Q: What does ML-r²SCAN give for LaMg2Sc3 in #191?
A: The predicted energy gap is 0.00 eV.

Task: estimate the ML-r²SCAN result for a V3Ir contact to 6H-SiC (000-1).
Answer: interface energy per unit area 2.09 J m-2

Q: What does ML-r²SCAN give for a MgW gate electrode on Al2O3, with 7 interfacial O atoms per nm² (remark: a learned potential made the glass)?
A: The rigid work of separation is 2.47 J m-2.

Q: What does ML-r²SCAN give for La3Pt7Si4 in #12?
A: The predicted energy gap is 0.00 eV.

Task: estimate the ML-r2SCAN+rVV10 result for non-crystalline Ga2O3-MgO-ZnO-GeO2 (28.2 mol% ZnO, 24.7 mol% GeO2 and 17.6 mol% Ga2O3, balance MgO) (remark: a learned potential made the glass).
Answer: formation energy relative to the pure elements -2.06 eV per atom

Task: estimate the ML-r²SCAN result for CaVBiS2O3 in Pbca.
Answer: bulk modulus 50.4 GPa

Q: What does ML-HSE06 give for interstitial O in H13C16NO in P1 (remark: further charges may be stable)?
A: The (+1/0) CTL above the VBM is 0.27 eV.

Q: What does ML-r2SCAN+rVV10 give for HfZr4TaTiN6 in #38?
A: The predicted energy gap is 0.00 eV.

Q: What does ML-r²SCAN give for Pb6AgBi in #38?
A: The unscreened plasma frequency is 5.25 eV.

Q: What does ML-r2SCAN with HSE06 band edges give for Al(Zn) in Ca2ZnO3 in #62 (remark: further charges may be stable)?
A: The (+1/0) CTL above the VBM is 4.46 eV.

Task: estimate the ML-r²SCAN result for Tl3Sn2RhPbN6O16 in #111 (remark: without LO-TO splitting).
Answer: highest phonon wavenumber at q = 0 (without LO–TO splitting) 1366 cm-1

Task: estimate the ML-HSE06 result for N on Ga's site in GaAlN2 in Pna21 (remark: further charges may be stable).
Answer: (0/−1) CTL above the VBM 2.54 eV

Q: What does ML-r2SCAN with HSE06 band edges give for an Au2Bi contact to 4H-SiC (0001) (remark: this method failed a lab check)?
A: The ΦBn is 1.56 eV.

Task: estimate the ML-r²SCAN result for MgAu14Ga(1 1 1) surface in #123.
Answer: workfunction 4.90 eV

Task: estimate the ML-r2SCAN+rVV10 result for AlCrS3(0 0 1) surface in #62 (from the bulk band edges).
Answer: valence band maximum below the vacuum level 6.51 eV

Task: estimate the ML-r²SCAN result for LaNiIr3B in #191.
Answer: ΔHf -0.60 eV per atom